Estimated by a model fitted to DFT

{"formula": "wurtzite GaN", "case": "Hf on the Ga sublattice as a nearest neighbour of substitutional As on the N site", "xc": "estimated HSE06", "complex binding energy with E_F at the conduction band's bottom [eV]": -0.17}
{"formula": "α-Al2O3", "sg": "R-3c", "case": "C occupying one O site as a nearest neighbour of an empty Al lattice site", "xc": "ML-predicted HSE06", "association energy for C_O(-1) + v_Al(-3) → C_O–v_Al(-4) [eV]": -1.29}